ML-r²SCAN gives Ag$_3$Bi$_4$Cr$_8$NaO$_{32}$ [Pm] a hole effective mass m$_p$* of 12.3 m_e.
ML-r2SCAN+U gives CrFeO$_4$Rh [Imma] a hole effective mass m$_p$* of 2.79 m_e.
ML-r²SCAN gives Ga$_2$O$_8$Sn$_2$Sr [P2$_1$/c] a hole effective mass m$_p$* of 10.9 m_e.
ML-r2SCAN+rVV10 gives CrSeI [Pmmn] a hole effective mass m$_p$* of 0.61 m_e.
ML-r²SCAN predicts that Ca9HgO10 [C2/m] has a hole effective mass m$_p$* of 2.61 m_e.
ML-r²SCAN gives La$_2$O$_6$PdSi [Pbca] a hole effective mass m$_p$* of 5.9 m_e.
ML-r²SCAN gives Ba$_{24}$FO$_{31}$TcZr$_3$ [P4mm] a hole effective mass m$_p$* of 15.4 m_e.
ML-r2SCAN+rVV10 gives Cl$_{16}$Cs$_3$KPd$_4$Tl$_4$ [P321] a hole effective mass m$_p$* of 4.8 m_e.